Surrogate-model predictions

According to ML-r2SCAN+rVV10, a cubic LaZn (110)/trigonal TiTe2 (0001) junction has a work of separation of 1.42 J/m².

According to ML-r2SCAN+rVV10, a monoclinic HfZrO4 (001) [ferroelectric hafnia (100)]/cubic antiperovskite Sr3BiN (100) junction has a work of separation of 2.02 J/m².

At the ML-r2SCAN+rVV10 level, a rhombohedral Ga2O3 (10-11)/rhombohedral Al2O3 (01-12) junction shows a work of separation of 1.94 J/m².

At the ML-r2SCAN+rVV10 level, a fcc Cu (110)/rhombohedral Fe2O3 (0001) junction (remark: this method failed a lab check: work of separation) shows a work of separation of 2.15 J/m².